# ML estimates for real and hypothetical materials (not first-principles results)

When TiN (001) deposited on Pt-terminated PtCoO2 (0001) is calculated with ML-r²SCAN+rVV10 (remark: this method failed a lab check), the work of separation is 4.05 J/m².
When radium magnesium actinium oxide (RaMgAc4O8) in Pmc21, no. 26 is calculated with ML-PBE0, the static dielectric constant is 28.2.
When Na4WSe4S in P21/c, no. 14 is calculated with ML-r²SCAN+rVV10, the hole mass is 1.97 m_e.
We ran ML-r²SCAN+rVV10 with HSE06 band edges on Bi(0001) on LaGaO3(120) (orthorhombic perovskite structure) and found that its electron barrier is 2.37 eV.
We ran ML-r²SCAN+rVV10 on K4PdP2S8 in C2/c and found that its mean electron effective mass is 3.2 electron masses.
When P4/mmm CoPt(001) on Pm-3m TaIr3(111) is calculated with ML-r²SCAN+rVV10 (remark: this method failed a lab check), the work of separation is 5.49 J/m².
We ran ML-r2SCAN on a neutral Co vacancy in Ta2Fe3Co4Au9 in P4/mmm (Co-rich) and found that its formation energy is 0.70 eV.
We ran ML-r²SCAN with HSE06 band edges on a F atom occupying a S lattice site in palladium sulfide in P42/m, no. 84 (remark: further charges may be stable) and found that its transition level above valence band (+1/0) is 0.80 eV.
When two-layer Sb2NiS4 is calculated with ML-r²SCAN+rVV10 (remark: this method failed a lab check), the work of separation is 0.351 J/m².
When an IrTa gate electrode on HfSiO4 is calculated with ML-r2SCAN (remark: a learned potential made the glass), the unrelaxed work of separation is 2.08 J/m².
When an As vacancy in RbKAs2P in Fmmm, no. 69 (under the most favorable growth conditions for the defect) is calculated with ML-r²SCAN with HSE06 band edges (remark: further charges may be stable), the formation energy with Fermi level in mid gap is 0.87 eV.
We ran ML-r2SCAN on MgCd3Te4 in P-43m and found that its mean electron effective mass is 0.131 electron masses.
We ran ML-r2SCAN on Ruddlesden–Popper KLaTiO4 and found that its static dielectric constant is 24.3.
We ran ML-r2SCAN on the (2 2 1) surface of hafnium trialuminide in Pm-3m, no. 221 and found that its work function is 4.19 eV.
We ran ML-r²SCAN+rVV10 with HSE06 band edges on V (110) deposited on MgTiO3 (0001) and found that its electron barrier is 0.44 eV.
We ran ML-r2SCAN on the Zr-Nb-Al-Pt compound Zr4Nb2Al3Pt in Cmcm, no. 63 and found that its formation energy is -0.54 eV per atom.
When ZnS (001) contacted by Y2Au is calculated with ML-r2SCAN, the interface energy is -2.08 J/m².
We ran ML-HSE06 on a learned potential's paths on H vacancy migration in C14H12BrNO4 in C2, no. 5 (ion charge: 2, path: the easiest) and found that its migration barrier is 0.71 eV.
We ran ML-r²SCAN+rVV10 on monolayer MoS2 on a Ti (0001) electrode and found that its unrelaxed work of separation is 2.98 J/m².
We ran an ML model of the study of adsorption in HSE06 (starting from r²SCAN's structures) on the (0 2 1) surface of Li-Mg-Ga compound Li2Mg2Ga in Cmcm, no. 63 and found that its adsorption energy of H2O by HSE06 is -0.61 eV.
We ran ML-r2SCAN on the (2 1 1) surface of C5O4 in I-43m, no. 217 and found that its surface energy is 0.08 J/m².
We ran ML-r²SCAN+rVV10 with HSE06 band edges on HgIn (01-12) on hexagonal GaN (0001)B, fit 3 (remark: this method failed a lab check) and found that its electron barrier is 0.99 eV.
We ran ML-HSE06 on La4Bi2N2S in C2/m and found that its estimated band gap is 0.00 eV.
We ran ML-r²SCAN+rVV10 on amorphous tin silicon zinc indium oxide (Sn0.61Si0.25Zn0.1In0.04O1.88) (remark: a learned potential made the glass) and found that its density is 5.41 g/cm³.